MgTiO3 (R3c), interstitial Mg by ML-r²SCAN with HSE06 band edges (remark: further charges may be stable) -> (+/0) donor level above the valence band 4.5 eV